# Estimates from a network trained on simulations (not calculations)

a-Al₀.₈₂Ti₀.₁₈O₁.₄₂₉N₀.₁₀₈ | ML-hybrid DFT (HSE06) (remark: a learned potential made the glass) | predicted gap with tail states: 3.94 eV